Learned estimates of DFT results for materials that may not exist

We ran ML-HSE06 + spin-orbit coupling on the junction between CdSe and Cd₀.₈₇₅Mg₀.₁₂₅Se, strained to CdSe (001) (remark: this method failed a lab check) and found that its valence band discontinuity ΔEv (positive if higher in CdSe) is 0.09 eV.
When Zr₀.₉La₀.₁O₁.₁₉N₀.₅₁ glass is calculated with ML-r²SCAN with HSE06's shift (remark: a learned potential made the glass; this method failed a lab check), the predicted optical band gap Eg from the Tauc plot is 3.36 eV.
We ran ML-r²SCAN+U and HSE06 on Ag₄Mn₂O₇ [Cmce, no. 64] and found that its ε(0) is 11.7.
We ran ML-r²SCAN+rVV10 on the SiO₂(110) (rutile type)/Cu₃Au(111) interface (remark: this method failed a lab check) and found that its work of separation (WoS) is 0.80 J/m^2.